Estimates, from a fitted model

Columns: ML-estimated fundamental gap [electron volts]; ML-estimated volume per atom [Å³/atom]; ML-estimated bulk modulus [GPa]
Pb0.9Ag0.1Se is 0.39, 28, 49
Pna2₁ LaBS₂.₄O₀.₆ is 3.1, 19.8, 54
K₀.₇₂Sr₀.₉₉₈Ce₀.₀₀₁PO₄.₂₈₁ is 7.4, 13.7, 68
TbSCl is 3.3, 24, 55
Cs₂O₀.₁Te₀.₉ is 2.8, 49, 11
potassium rubidium selenide (K₁.₉₅Rb₀.₀₅Se) is 1.9, 38, 18
Al2V3BO12 is 3.2, 12.9, 67
indium lead sulfide (In₄PbS₇) is 1.8, 23, 49